Ba2GdTaO6 has a room-temperature ML-estimated static dielectric constant of 39.1.